Estimates for ideal, clean interfaces

Task: estimate the surrogate r2SCAN+rVV10 result for P-4m2 CdZnTe2(100) [zincblende (110)] covered by Fm-3m YH2(110) (remark: this method failed a lab check: work of separation).
Answer: work of separation (WoS) 1 J m-2

Q: What does surrogate r2SCAN+rVV10 give for I-42d MgGeAs2(100) on F-43m GaSb(110)?
A: The work of separation (WoS) is 0.7 J m-2.